Machine-learning estimates, not calculations

Crystal  Space group  Case  Functional  Migration barrier [eV]
3C-silicon carbide  F4̄3m  migration of the Mo interstitial, q=+3  estimated r²SCAN  2.58